# A fitted model's guesses for known or invented materials (not calculations)

amorphous Ti59Bi41 oxide by ML-r2SCAN+rVV10 (remark: a learned potential made the glass) => Young modulus 84 GPa
amorphous Ge12Te47S41 by ML-r2SCAN+rVV10 (remark: a learned potential made the glass) => Young modulus 17 GPa
amorphous Al70Y30 alloy by ML-DFT-r2SCAN (remark: a learned potential made the glass; the modulus is about 15% above a fully relaxed glass's) => Young modulus 84 GPa
amorphous 80.2TiO2·19.8Nb2O5 by ML-r2SCAN+rVV10 (remark: a learned potential made the glass) => Young modulus 103 GPa
amorphous Fe62Mo13B25 alloy by ML-DFT-r2SCAN (remark: a learned potential made the glass; the modulus is about 15% above a fully relaxed glass's) => Young modulus 189 GPa
amorphous Ca73Ti11Mg9B7 alloy by ML-DFT-r2SCAN (remark: a learned potential made the glass; the modulus is about 15% above a fully relaxed glass's) => Young modulus 20 GPa
amorphous 44.9TiO2·40.6HfO2·7Ta2O5·7.5SrO by ML-r2SCAN+rVV10 (remark: a learned potential made the glass) => Young modulus 119 GPa
amorphous P78Ba13Sr9 oxide by ML-r2SCAN+rVV10 (remark: a learned potential made the glass) => Young modulus 43 GPa
a-Si0.82Ca0.18O1.535N0.19 by ML-r2SCAN+rVV10 (remark: a learned potential made the glass) => Young modulus 79 GPa
a-Co61Y5Te34 by ML-DFT-r2SCAN (remark: a learned potential made the glass; the modulus is about 15% above a fully relaxed glass's) => Young modulus 59 GPa
amorphous 34.9SiO2·17.4Al2O3·16.8Ga2O3·30.9ZnO by ML-r2SCAN+rVV10 (remark: a learned potential made the glass) => Young modulus 95 GPa
a-Ge6As8Se70S16 by ML-r2SCAN+rVV10 (remark: a learned potential made the glass) => Young modulus 12 GPa
a-Si0.74Zr0.2Y0.06O0.237N1.156 by ML-r2SCAN+rVV10 (remark: a learned potential made the glass) => Young modulus 189 GPa
a-Ga50Te30Se20 by ML-r2SCAN+rVV10 (remark: a learned potential made the glass) => Young modulus 41 GPa
amorphous Fe30Mo28Co23B19 alloy by ML-DFT-r2SCAN (remark: a learned potential made the glass; the modulus is about 15% above a fully relaxed glass's) => Young modulus 183 GPa
amorphous C97Si3 at 2.168 g/cm³ by ML-r2SCAN+rVV10 (remark: a learned potential made the glass) => Young modulus 249 GPa